Surrogate-model predictions

compound & method & remark & work of separation [J/m²] \\
\hline
SrMg₂N₂(10-11) on Ge₂As₂Te₅(0001) & estimated r2SCAN+rVV10 & - & 0.5 \\
TaTe₄(100) on CdO(100) & estimated r2SCAN+rVV10 & this method failed a lab check: work of separation & 0.5 \\
TbZn(110) on MnIr(110) & estimated r2SCAN+rVV10 & - & 3.7 \\
YAg(110) on FeNi₃(111) & estimated r2SCAN+rVV10 & - & 3.4 \\
CrB₄(001) on NbGa₃(101) & estimated r2SCAN+rVV10 & - & 3.7 \\
V₂GaC(10-10) on Cr₃C₂(101) & estimated r2SCAN+rVV10 & - & 4.5 \\
I4/mmm MoSi2(001) on P21/c TaON(100) & estimated r2SCAN+rVV10 & this method failed a lab check: work of separation & 2 \\
TaC(100) on W₅Si₃(100) & estimated r2SCAN+rVV10 & - & 2 \\
Ti₃B₄(001) on FePt(100) & estimated r2SCAN+rVV10 & - & 4.3 \\
Ti₅Si₃(10-10) on Fe₂B(001) & estimated r2SCAN+rVV10 & - & 4.8 \\
P42/mnm V8N(110) on P4/mmm CoPt(001) & estimated r2SCAN+rVV10 & - & 5.1 \\
ScPt₃(111) on AlB2-type YSi₂(10-10) & estimated r2SCAN+rVV10 & - & 3.2 \\
MnSb(10-10) on Lu₂Ti₂O₇(110) & estimated r2SCAN+rVV10 & this method failed a lab check: work of separation & 0.6 \\
Y₂C₃(110) on AgInS₂(110) & estimated r2SCAN+rVV10 & this method failed a lab check: work of separation & 2 \\
hexagonal GaN(10-10) on CaSO₄(001) & estimated r2SCAN+rVV10 & - & 0.5 \\
P213 RhSi(110) on Pm-3m ScRh3(110) & estimated r2SCAN+rVV10 & - & 4.3 \\
TaIr₃(111) on MgF₂(101) & estimated r2SCAN+rVV10 & this method failed a lab check: work of separation & 1.2 \\
I4/mcm Mo5Si3(100) on Ia-3 AgSbF6(100) & estimated r2SCAN+rVV10 & this method failed a lab check: work of separation & 2.3 \\
ScNiSb(110) on CuInTe₂(110) & estimated r2SCAN+rVV10 & - & 1.8 \\
CdP₂(100) on BiO₂(100) & estimated r2SCAN+rVV10 & - & 1.8 \\
Fm-3m BaO(100) on Fm-3m LaN(100) & estimated r2SCAN+rVV10 & - & 1.3 \\
Ti₅Si₄(101) on NbAs(001) & estimated r2SCAN+rVV10 & - & 4 \\
Ti₂InN(0001) on MoSi₂(001) & estimated r2SCAN+rVV10 & - & 4.5 \\
BiO₂(100) on MgTiO₃(01-12) & estimated r2SCAN+rVV10 & - & 1.2 \\